Estimates, from a fitted model

Each compound, then its ML-estimated direct band gap [eV]
Ga3BC3, 2.8
Sn0.73In0.27S, 1.5
K0.156Na2.964PO4, 6.5
Ba2P3H5SCl4O4, 5.7
Cu9Sc2O12 (Pnma), 1.5
Sn0.4Ge0.6O, 2.6
Gd2Br3P (P-1, #2), 2.1
Zn2GaAgS4, 3.0
SiPAu, 1.8
Ge2In2S5, 2.0
SnN, 1.6
RbCa3BeH9, 4.7
GaN2Na3, 2.3
Na2In2SeO3, 2.8
indium arsenate (InAsO4), 4.6
Ge0.16Sn0.84S (Pnma, #62), 1.3
Ta0.6Hf0.5N0.4O1.5, 1.7
SrTmCuS3, 2.7
Si0.046Al0.0095Ge0.9355Sn0.009, 0.9
Sr5PN5, 1.5
CuSn4P4, 0.9
Tm3MnGa3O11, 3.4
Co(BaP)3, 0.55
Cs4BeS3, 3.5
B9H8Se, 5.0
ScSiSe3, 2.1
SrErRbSe3, 3.4
ScB9O18, 6.1
Al0.77In0.23N, 4.4
K2SiHgSe4, 2.7
BaSmCuSe3, 2.1
Hf0.95Zr0.05N1.2, 1.8